Estimated by a model fitted to DFT

monoclinic ZrO₂, Hf-Mn pair (Hf_Zr–Mnᵢ)
functional: ML-predicted HSE06
complex binding energy (neutral pair from neutral constituents, isolated defects minus complex): 0.04 eV

alpha-quartz GeO₂ (#152), Ca-Ga pair (Ca_Ge–Ga_Ge)
functional: ML-HSE06
complex binding energy (Ca_Ge⁰ + Ga_Ge⁻¹ → (Ca_Ge–Ga_Ge)⁻¹, isolated defects minus complex): 0.92 eV

GaN, interstitial O diffusion, q = +2
functional: ML-HSE06
migration barrier: 2.2 eV

tetragonal SrTiO3 (I4/mcm), B on Ti's site next to N on O's site
functional: ML-estimated HSE06
remark: shallow levels aren't counted
ε(+3/+2) − E_v: 1.84 eV

GaAs, Li-Na pair (Li_Ga–Naᵢ)
functional: ML-estimated HSE06
complex binding energy (Li_Ga⁻² + Naᵢ⁺¹ → (Li_Ga–Naᵢ)⁻¹, isolated defects minus complex): 0.89 eV

4H-SiC (P63mc), B on C's site next to H on Si's site
functional: ML-predicted HSE06
complex binding energy (neutral pair from neutral constituents, isolated defects minus complex): 2.48 eV

ferroelectric orthorhombic HfO₂, C-Lu pair (C_Hf–Lu_Hf)
functional: ML-estimated HSE06
complex binding energy (C_Hf⁺³ + Lu_Hf⁰ → (C_Hf–Lu_Hf)⁺³, isolated defects minus complex): 0.83 eV

Si, Pd-Fe pair (Pd_Si–Feᵢ)
functional: ML-HSE06
complex binding energy (Pd_Si⁰ + Feᵢ⁺¹ → (Pd_Si–Feᵢ)⁺¹, isolated defects minus complex): 0.71 eV

bixbyite In2O3 (Ia-3), C on O's site next to interstitial K
functional: ML-HSE06
remark: shallow levels aren't counted
E_c − ε(+1/0): 0.05 eV

HfZrO₄ (#7), Lu-Sc pair (Lu_Zr–Sc_Hf), an ordered alloy
functional: ML-estimated HSE06
complex binding energy (Lu_Zr⁺¹ + Sc_Hf⁺¹ → (Lu_Zr–Sc_Hf)⁺², isolated defects minus complex): 0.83 eV

AlN, Zr-Fe pair (Zr_Al–Feᵢ)
functional: surrogate HSE06
complex binding energy (n-type limit, E_F = E_c, isolated defects minus complex): 1.05 eV

zircon (ZrSiO₄), Ca-Se pair (Ca_Zr–Se_O)
functional: ML-estimated HSE06
complex binding energy (neutral pair from neutral constituents, isolated defects minus complex): 2.79 eV